## Y$_2$La$_2$O (space group C2/m, no. 12)
ML-r2SCAN+rVV10 results
interband imaginary permittivity ε″ at 1 eV: 35

## YCo$_6$Zn$_6$ (space group Immm, no. 71)
ML-r2SCAN results
interband imaginary permittivity ε″ at 1 eV: 40

## PtFe$_4$Au$_3$ (space group C2/m, no. 12)
ML-r2SCAN results
interband imaginary permittivity ε″ at 1 eV: 31

## Hf$_3$C$_5$Ru$_2$ (space group Ibam, no. 72)
ML-r2SCAN results
interband imaginary permittivity ε″ at 1 eV: 26

## CrCo2O6 (space group P42/mnm)
ML-r2SCAN results
interband imaginary permittivity ε″ at 1 eV: 11

## Hf$_2$Te$_3$O (space group P$\bar{3}$m1, no. 164)
ML-r2SCAN+rVV10 results
interband imaginary permittivity ε″ at 1 eV: 5.0

## Sr$_2$InCu$_7$SnRh$_5$ (space group P$\bar{4}$2m, no. 111)
ML-r2SCAN results
interband imaginary permittivity ε″ at 1 eV: 35

## Ca3Ge4 (space group Cmcm)
ML-r2SCAN results
interband imaginary permittivity ε″ at 1 eV: 18

## PtZn$_3$ (space group C2/m, no. 12)
ML-r2SCAN results
interband imaginary permittivity ε″ at 1 eV: 34

## CaNiAs (space group Immm)
ML-r2SCAN results
interband imaginary permittivity ε″ at 1 eV: 11

## Sc$_2$Mn$_5$ (space group C2, no. 5)
ML-r2SCAN results
interband imaginary permittivity ε″ at 1 eV: 38

## LaMg$_2$O (space group P6$_3$/mmc, no. 194)
ML-r2SCAN results
interband imaginary permittivity ε″ at 1 eV: 29

## Ca$_3$Au$_3$Ge$_8$ (space group Immm, no. 71)
ML-r2SCAN results
interband imaginary permittivity ε″ at 1 eV: 41

## Ca$_2$PtAl$_7$ (space group P$\bar{4}$m2, no. 115)
ML-r2SCAN results
interband imaginary permittivity ε″ at 1 eV: 24

## BaCoAg$_2$O (space group Imm2, no. 44)
ML-r2SCAN results
interband imaginary permittivity ε″ at 1 eV: 16

## La$_2$IrIn$_6$ (space group C2/m, no. 12)
ML-r2SCAN results
interband imaginary permittivity ε″ at 1 eV: 38